# Properties predicted by machine learning for real and hypothetical materials

crystal; symmetry; system; theory; remark; transition level below conduction band (0/-1) [eV]
tetragonal Al₂CaTe₄; P4/nbm, No. 125; Mn on the Al site; ML-r²SCAN+rVV10 with HSE06 band edges; further charges may be stable; 1.58
tetragonal ULi₄O₅; I4/m, No. 87; F on the O site; ML-HSE06 hybrid DFT; further charges may be stable; 0.18
monoclinic CaCu₂SiTe₂Se₂; C2, No. 5; Se-site vacancy; ML-HSE06 hybrid DFT; further charges may be stable; 0.50
trigonal AmH₆C₂Se₂O₂; P3, No. 143; Am-site vacancy; ML-HSE06 hybrid DFT; further charges may be stable; 1.48